formula & space group & system & method & remark & result \\
\hline
Zn$_{0.25}$Cd$_{0.75}$Se$_{0.3125}$Te$_{0.6875}$/indium phosphide heterojunction on CdTe(001) & - & - & ML-HSE06+SOC & this method failed a lab check & VBO (Zn$_{0.25}$Cd$_{0.75}$Se$_{0.3125}$Te$_{0.6875}$ − InP) -0.15 eV \\
amorphous SiO$_{2}$/HfO$_{2}$ with a mixed-oxide dipole layer (50% Mg, 50% Zr) & - & - & ML-DFT (r2SCAN) & a learned potential made the glass; this method failed a lab check; the HfO2 is largely crystalline & threshold voltage shift -0.186 V \\
lanthanum hafnium molybdenum nitride (La$_{2}$Hf$_{3}$Mo$_{2}$N$_{10}$) & No. 9 & (42-1) face & ML-DFT (r2SCAN) & - & E$_{vac}$ − E$_{VBM}$ 4.57 eV \\
hexagonal Ru$_{2}$B$_{3}$(10-12) on top of Na$_{2}$MgO$_{2}$(110) (I4/mmm) & - & - & ML-r2SCAN+rVV10 & this method failed a lab check & separation work 1.69 J/m^2 \\
iron(110) in contact with yttrium orthoaluminate (001) (orthorhombic perovskite structure) & - & - & ML-r2SCAN+rVV10 with HSE06 band edges & - & Schottky barrier to the conduction band 3.18 eV \\
a-Hf–Al–La–O–N (28.6 at.% Hf, 6.4 at.% Al, 5.2 at.% La, 29.9 at.% O and 29.9 at.% N) & - & - & ML-r2SCAN+rVV10 & a learned potential made the glass & density (d) 8.59 g/cm³ \\
a-Si–La–Ta–O–N (23.3 at.% Si, 7 at.% La, 6.7 at.% Ta, 41.6 at.% O and 21.4 at.% N) & - & - & ML-r2SCAN+rVV10 & a learned potential made the glass & density (d) 4.76 g/cm³ \\
radium holmium niobium oxide (Ra$_{2}$HoNbO$_{6}$) & No. 2 & - & ML-DFT (r2SCAN) & - & average electron effective mass 0.73 mₑ \\
ordered Ga$_{0.5}$Al$_{0.5}$Sb$_{0.0625}$As$_{0.5}$P$_{0.4375}$ & No. 1 & - & ML-r2SCANh & - & predicted electronic band gap 2.07 eV \\
fcc palladium(111) deposited on cubic lithium antimonide (110) & - & - & ML-r2SCAN+rVV10 with HSE06 band edges & this method failed a lab check & Schottky barrier to the conduction band 0.57 eV \\
ordered In$_{0.5}$Ga$_{1.5}$O$_{3}$ & No. 61 & temperature: 300 & ML-DFT (r2SCAN) & - & lattice contribution to the thermal conductivity at room temperature (directional average, single isotope per element, r2SCAN + BTE) 4.3 W m-1 K-1 \\
Cd$_{5}$Zn(SeH)Se$_{5}$Cl & No. 31 & - & ML-hybrid DFT (HSE06) & - & predicted electronic band gap 1.88 eV \\